compound & theory & remark & result \\
\hline
LaSeF(10$\bar{1}$4)/CaSe(100) interface, fit 2 & ML-r²SCAN+rVV10 with HSE06 band edges & - & VBM of LaSeF relative to CaSe -0.37 eV \\
CaSe(100)/SiO$_{2}$(101) [P4$_{1}$2$_{1}$2] interface & ML-r²SCAN+rVV10 with HSE06 band edges & - & VBM of CaSe relative to SiO$_{2}$ 3.18 eV \\
KH(110)/As$_{2}$Se$_{3}$(010) interface & ML-r²SCAN+rVV10 with HSE06 band edges & - & VBM of KH relative to As$_{2}$Se$_{3}$ -0.27 eV \\
Pbca PdS2(001) on Fd-3m Si(111), fit 3 & ML-r²SCAN+rVV10 with HSE06 band edges & - & VBM of PdS$_{2}$ relative to Si 0.30 eV \\
MgS(100)/PbTe(100) interface & ML-r²SCAN+rVV10 with HSE06 band edges & - & VBM of MgS relative to PbTe -1.32 eV \\
LiI(100)/SrH$_{2}$(011) interface & ML-r²SCAN+rVV10 with HSE06 band edges & - & VBM of LiI relative to SrH$_{2}$ 0.04 eV \\
MgBr$_{2}$(0001)/SrCu$_{2}$O$_{2}$(100) interface & ML-r²SCAN+rVV10 with HSE06 band edges & - & VBM of MgBr$_{2}$ relative to SrCu$_{2}$O$_{2}$ -3.69 eV \\
ZrS$_{3}$(001)/ZrCl$_{2}$(0001) interface & ML-r²SCAN+rVV10 with HSE06 band edges & - & VBM of ZrS$_{3}$ relative to ZrCl$_{2}$ -1.77 eV \\
Rb$_{2}$HgO$_{2}$(001)/CaS(100) interface, fit 2 & ML-r²SCAN+rVV10 with HSE06 band edges & - & VBM of Rb$_{2}$HgO$_{2}$ relative to CaS -1.15 eV \\
Fm-3m BaTe(100) on Fm-3m BiTe(110), fit 2 & ML-r²SCAN+rVV10 with HSE06 band edges & - & VBM of BaTe relative to BiTe -0.44 eV \\
Fm-3m CaF2(110) on I41/amd HfSiO4(101) & ML-r²SCAN+rVV10 with HSE06 band edges & - & VBM of CaF$_{2}$ relative to HfSiO$_{4}$ -2.44 eV \\
RbNdS$_{2}$(10$\bar{1}$4)/CdF$_{2}$(110) interface & ML-r²SCAN+rVV10 with HSE06 band edges & 4f levels left out & VBM of RbNdS$_{2}$ relative to CdF$_{2}$ 3.71 eV \\
Ia-3 Ho2O3(110) on P-3m1 SrMg2N2(10-11) & ML-r²SCAN+rVV10 with HSE06 band edges & 4f levels left out & VBM of Ho$_{2}$O$_{3}$ relative to SrMg$_{2}$N$_{2}$ -2.54 eV \\
Pnma SrHfO3(010) on P43212 SiO2(001) & ML-r²SCAN+rVV10 with HSE06 band edges & - & VBM of SrHfO$_{3}$ relative to SiO$_{2}$ 1.60 eV \\
FeSi(100)/PdP$_{2}$O$_{6}$(010) interface & ML-r²SCAN+rVV10 with HSE06 band edges & - & VBM of FeSi relative to PdP$_{2}$O$_{6}$ 1.29 eV \\
MgI$_{2}$(0001)/PdSe$_{2}$(001) interface & ML-r²SCAN+rVV10 with HSE06 band edges & - & VBM of MgI$_{2}$ relative to PdSe$_{2}$ -1.80 eV \\
CaIn$_{2}$P$_{2}$(0001)/BaSnO$_{3}$(100) interface & ML-r²SCAN+rVV10 with HSE06 band edges & - & VBM of CaIn$_{2}$P$_{2}$ relative to BaSnO$_{3}$ 2.96 eV \\
ZnF$_{2}$(101)/RbLuSe$_{2}$(10$\bar{1}$4) interface & ML-r²SCAN+rVV10 with HSE06 band edges & - & VBM of ZnF$_{2}$ relative to RbLuSe$_{2}$ -4.21 eV \\
Cu$_{3}$AsS$_{4}$(010)/RuAs$_{2}$(010) interface & ML-r²SCAN+rVV10 with HSE06 band edges & - & VBM of Cu$_{3}$AsS$_{4}$ relative to RuAs$_{2}$ 0.41 eV \\
Nb$_{2}$O$_{5}$(111)/TiO$_{2}$(101) [I4$_{1}$/amd] interface & ML-r²SCAN+rVV10 with HSE06 band edges & - & VBM of Nb$_{2}$O$_{5}$ relative to TiO$_{2}$ 0.06 eV \\
P-31m SrSb2O6(10-11) on Fm-3m SrSe(100) & ML-r²SCAN+rVV10 with HSE06 band edges & - & VBM of SrSb$_{2}$O$_{6}$ relative to SrSe -2.77 eV \\
P63mc GaN(10-10) on I4/mmm Ba2ZnN2(001), fit 3 & ML-r²SCAN+rVV10 with HSE06 band edges & - & VBM of GaN relative to Ba$_{2}$ZnN$_{2}$ -1.11 eV \\
Li$_{2}$S(111)/ZnSe(111)B interface, fit 2 & ML-r²SCAN+rVV10 with HSE06 band edges & - & VBM of Li$_{2}$S relative to ZnSe -0.85 eV \\
ScF$_{3}$(110)/CaTe(100) interface & ML-r²SCAN+rVV10 with HSE06 band edges & - & VBM of ScF$_{3}$ relative to CaTe -6.27 eV \\
Bi$_{2}$S$_{3}$(100)/KPrTe$_{2}$(10$\bar{1}$4) interface, fit 2 & ML-r²SCAN+rVV10 with HSE06 band edges & 4f levels left out & VBM of Bi$_{2}$S$_{3}$ relative to KPrTe$_{2}$ -1.27 eV \\
HfGeO$_{4}$(001)/ZnIn$_{2}$Te$_{4}$(100) interface & ML-r²SCAN+rVV10 with HSE06 band edges & - & VBM of HfGeO$_{4}$ relative to ZnIn$_{2}$Te$_{4}$ -3.03 eV \\
KCl(110)/YF$_{3}$(010) interface & ML-r²SCAN+rVV10 with HSE06 band edges & - & VBM of KCl relative to YF$_{3}$ 2.74 eV \\
Ba$_{5}$Ta$_{4}$O$_{15}$(0001)/AlGa$_{3}$N$_{4}$(010) [wurtzite (11-20)] interface & ML-r²SCAN+rVV10 with HSE06 band edges & - & VBM of Ba$_{5}$Ta$_{4}$O$_{15}$ relative to AlGa$_{3}$N$_{4}$ -1.73 eV \\
trigonal Si$_{3}$N$_{4}$(10$\bar{1}$0)/GaSb(111)A interface & ML-r²SCAN+rVV10 with HSE06 band edges & - & VBM of Si$_{3}$N$_{4}$ relative to GaSb -2.21 eV \\
Pnnm RuP2(001) on P3121 Te(10-10) & ML-r²SCAN+rVV10 with HSE06 band edges & - & VBM of RuP$_{2}$ relative to Te -0.60 eV \\
Mg$_{2}$Sn(110)/SnO(001) interface & ML-r²SCAN+rVV10 with HSE06 band edges & - & VBM of Mg$_{2}$Sn relative to SnO 0.51 eV \\
TiS$_{2}$(0001)/FeAs$_{2}$(101) interface & ML-r²SCAN+rVV10 with HSE06 band edges & - & VBM of TiS$_{2}$ relative to FeAs$_{2}$ 0.43 eV \\